Output of a DFT surrogate for possibly hypothetical materials:

We ran ML-r2SCAN on Al and In on each other's sites in InNiAl4 (Pmma) (charge: 0) and found that its total energy change on exchanging the positions of two nearby atoms is 0.52 eV.
When glassy Si<sub>0.45</sub>Ca<sub>0.28</sub>Al<sub>0.27</sub>O<sub>1.58</sub> is calculated with ML-r2SCAN (remark: a learned potential made the glass), the low-frequency dielectric constant is 7.39.
We ran ML-HSE06 with spin–orbit coupling on the Si<sub>1−x</sub>Ge<sub>x</sub> (x = 0.90625)/Si<sub>1−x</sub>Ge<sub>x</sub> (x = 0.375) heterojunction, pseudomorphic on GaAs(110) (remark: this method failed a lab check) and found that its barrier height for electrons going from Si<sub>0.09375</sub>Ge<sub>0.90625</sub> to Si<sub>0.625</sub>Ge<sub>0.375</sub> is -0.21 eV.
When orthorhombic SrCaLu<sub>2</sub>O<sub>5</sub> (Pbam, no. 55) is calculated with ML-r²SCANh, the electronic dielectric constant is 3.69.
We ran ML-r2SCAN on a (001)-oriented tetragonal CaLa<sub>2</sub>Au surface (P4mm, no. 99) and found that its work function Φ is 3.06 eV.
We ran ML-r²SCAN+rVV10 with HSE06 band edges on Te vacancy in Hg2Be2TeSe3 (C2) (in the growth that favours it most) (remark: further charges may be stable) and found that its defect formation energy at mid-gap is 1.39 eV.
When the (10-1) surface of La6Bi5Te (C2/m) is calculated with ML-r²SCAN+rVV10, the work function Φ is 3.46 eV.
We ran ML-r²SCAN+rVV10 on rhombohedral CsHg<sub>3</sub>Cd<sub>3</sub>GeAs<sub>3</sub>Se<sub>12</sub> (R3, no. 146) (temperature: 300) and found that its isotopically pure average lattice thermal conductivity at room temperature (r2SCAN, BTE) is 0.286 W m-1 K-1.
We ran ML-r2SCAN on a (010)-oriented orthorhombic Au<sub>2</sub>FeSiSe<sub>4</sub> surface (P222, no. 16) (from the bulk band edges) and found that its VBM depth below vacuum is 5.52 eV.
When glassy Si<sub>0.51</sub>Al<sub>0.2</sub>Li<sub>0.15</sub>Bi<sub>0.14</sub>O<sub>1.6</sub> is calculated with ML-r2SCAN (remark: a learned potential made the glass), the low-frequency dielectric constant is 7.14.
When a (112)-oriented tetragonal Sr<sub>3</sub>La<sub>4</sub>Si<sub>2</sub>Te<sub>8</sub>S<sub>5</sub> surface (I4/mmm, no. 139) is calculated with ML-r²SCAN+rVV10, the VBM depth below vacuum is 4.87 eV.
We ran ML-r2SCAN on orthorhombic Ca<sub>2</sub>NiAuN (Pmc2<sub>1</sub>, no. 26) and found that its formation energy from the elements is -0.74 eV atom⁻¹.